1. Ba1 Cs2 S2(201) (Pnma), from the bulk band edges: ML-DFT-HSE06 ionisation energy 3.7 eV
2. C1 O4 Sr2(110) (Cmce), from the bulk band edges: ML-DFT-HSE06 ionisation energy 6.2 eV
3. O16 Ti1 Zr7(100) (Immm), from the bulk band edges: ML-DFT-r2SCAN ionisation energy 6.9 eV
4. magnesium metasilicate(10-2) (P2<sub>1</sub>/c), from the bulk band edges: ML-DFT-r2SCAN ionisation energy 7.5 eV
5. CuP2O6 (P-1), (011) surface, from the bulk band edges: ML-DFT-HSE06 ionisation energy 9.6 eV
6. chromium trioxide(110) (Cmcm), from the bulk band edges: ML-DFT-r2SCAN ionisation energy 8.6 eV
7. SnP2S6 (C2/m), (20-1) surface, from the bulk band edges: ML-r²SCAN+rVV10 ionisation energy 6.4 eV
8. La6ZnGe2S14 (P3), (10-11) surface, from the bulk band edges: ML-r²SCAN+rVV10 ionisation energy 5.8 eV
9. Ba2AlNbO6 (Fm-3m), (111) surface, from the bulk band edges: ML-DFT-HSE06 ionisation energy 5.2 eV
10. Cu2GeSeS2 (Imm2), (100) surface, from the bulk band edges: ML-DFT-r2SCAN ionisation energy 5.1 eV
11. Cu1 Nb1 O3(210) (Pnma), from the bulk band edges: ML-DFT-r2SCAN ionisation energy 5.4 eV
12. Ca3 Fe4 O2 Te6 Zn1(1-11) (P1), from the bulk band edges: ML-r²SCAN+U ionisation energy 4.7 eV